Machine-learning estimates, not calculations

| crystal | case | method | remark | result |
|---|---|---|---|---|
| monoclinic HfO2 | As on O's site next to a vacancy of Hf | ML-predicted HSE06 | shallow levels aren't counted | transition level above valence band (+3/+1) 2.61 eV |
| 4H-SiC | Ge-on-C substitution and Ti substituting for Si side by side | surrogate HSE06 | shallow levels aren't counted | thermodynamic charge transition level (+1/0) from the valence band 0.56 eV |